Machine-learning estimates, not calculations

Pnma IrGe(011) on P42/mnm SnO2(101) by surrogate r2SCAN+rVV10 (remark: this method failed a lab check: work of separation) -> work per unit area to separate the interface into two free surfaces 1.44 J/m2